Surrogate-model predictions

Formula  Symmetry  Case  Theory  Migration barrier [eV]
BeO  P63mc  S migration by the vacancy mechanism, wurtzite, on O's site, paired with a vacancy of O, charge 0  surrogate DFT (r2SCAN)  5.09
zinc blende BAs  No. 216  Ptᵢ diffusion, q = +1  estimated DFT (r2SCAN)  1.27
Y2O3  Ia-3  P migration by the interstitial mechanism, bixbyite, charge +5  ML-DFT (r2SCAN)  2.79
orthorhombic YF₃  No. 62  V_F-mediated S_F diffusion, q = -2  ML-predicted hybrid DFT (HSE06)  2.19
ZnSe  F-43m  P migration by the interstitial mechanism, zinc-blende, charge +1  surrogate DFT (r2SCAN)  0.73
HfSiO4  I41/amd  P migration by the vacancy mechanism, zircon-type, on O's site, paired with a vacancy of O, charge 0  ML-predicted hybrid DFT (HSE06)  3.33
β-Ga₂O₃  No. 12  V_Ga-mediated Ta_Ga diffusion, q = -1  surrogate DFT (r2SCAN)  2.71
rock salt TiC  No. 225  V_C-mediated Pt_C diffusion  estimated DFT (r2SCAN)  4.6
rock salt ZrN  No. 225  V_N-mediated Re_N diffusion  estimated DFT (r2SCAN)  3.84
β-Si₃N₄  No. 176  Crᵢ diffusion, q = +3  surrogate DFT (r2SCAN)  0.52
zinc blende ZnS  No. 216  Geᵢ diffusion, q = +2  ML-estimated DFT (r2SCAN)  1.01
SiC  F-43m  O migration by the vacancy mechanism, 3C, on Si's site, paired with a vacancy of Si, charge -2  ML-predicted DFT (r2SCAN)  6.21